In place of calculations or measurements, all entries below give a machine-learned model's estimate of what the named method would yield. Some random noise has been added.

For a system consisting of a defect pair of Fe at the Ge position and an interstitial Ru atom (Fe_Ge–Ru_i) in zincblende SiGe (F-43m, ordered arrangement of the alloy atoms), the ML-predicted hybrid DFT (HSE06) binding energy (positive if they attract) (between neutral defects) is 1.6 eV.
If ML-predicted hybrid DFT (HSE06) is used for the Li<sub>Ge</sub>-C<sub>i</sub> associate in diamond-cubic Ge, the resulting E<sub>bind</sub> (neutral pair from neutral constituents, > 0 is attractive) is 2.9 eV.
Going by ML-predicted hybrid DFT (HSE06), the complex binding energy (positive means attraction) for neutral defects for a Ba_Si-Znᵢ pair in diamond cubic Si (Fd3̄m) should be 2.87 eV.
According to ML-predicted hybrid DFT (HSE06), the interstitial-to-cluster binding energy for a complex of one vacancy and two Al on adjoining lattice sites in α-Ge after capturing the Ti_i defect (remark: all defects neutral) equals about 2.4 eV.
Note that the ML-predicted hybrid DFT (HSE06) total association energy (energy released when the vacancy and all dopants come together, all species neutral) for a vacancy decorated with one S and two Sn on adjacent substitutional sites in diamond-cubic Ge is 3.21 eV.
For a system consisting of interstitial Zn next to interstitial Zr in zinc-blende SiGe (F-43m, an ordered alloy), the ML-predicted hybrid DFT (HSE06) binding energy (positive if they attract) (between neutral defects) is 1.1 eV.
For the total binding energy (energy released on assembling the neutral cluster from isolated neutral defects) for the PGa3V cluster in Si-I, the ML-predicted hybrid DFT (HSE06) value is 5.74 eV.
As for a single SeIn2V defect in diamond cubic Si, the total association energy (energy released when the vacancy and all dopants come together, all species neutral) with ML-predicted hybrid DFT (HSE06) comes out at 6.17 eV.
We report the ML-predicted hybrid DFT (HSE06) association energy for neutral defects (energy released on pairing) for a defect pair of a Ge-site vacancy and Sn on the Ge site (V_Ge–Sn_Ge) in zinc blende SiGe (F-43m, compositionally ordered alloy) as about 1.0 eV.
The short answer is that the ML-predicted hybrid DFT (HSE06) total association energy (energy released when the vacancy and all dopants come together, all species neutral) for the vacancy-centred SbBV cluster in germanium is about 1.9 eV.
Our ML-predicted hybrid DFT (HSE06) estimate of the binding energy (positive if they attract) (between neutral defects) for the Pt–Ta complex ($\mathrm{Pt_{i}}$–$\mathrm{Ta_{i}}$) in zincblende GeSi (long-range-ordered alloy) is about 1.2 eV.
The ML-predicted hybrid DFT (HSE06) functional places the binding energy Eb for neutral defects (positive = bound) for the complex formed by Fe on the Ge site and Sr on the Si site in zinc-blende Si0.5Ge0.5 (an ordered alloy) at about 1.9 eV.
The ML-predicted hybrid DFT (HSE06) value of the binding energy (positive if they attract) (between neutral defects) for a barium–gold defect pair (Ba_Si–Au_i) in diamond cubic silicon (Fd-3m) is 2.3 eV.
With ML-predicted hybrid DFT (HSE06), the pair binding energy for neutral pair from neutral constituents (energy released on pairing) for the Ta-H pair (Ta$_\text{Ge}$–H$_\text{i}$) in zinc-blende SiGe (F$\bar{4}$3m, an ordered alloy) is 1.66 eV.
If you need the association energy for neutral pair from neutral constituents (positive means attraction) for the complex formed by Si at a substitutional site and Ni in an interstitial position in Ge (germanium), ML-predicted hybrid DFT (HSE06) gives 0.3 eV.
ML-predicted hybrid DFT (HSE06) predicts the interstitial detachment energy (cost of moving the added interstitial far from the cluster, all species neutral) for a monovacancy with four Sb substituted in its first shell in diamond-cubic Ge (Fd-3m) with an interstitial fluorine atom attached to be about 0.8 eV.
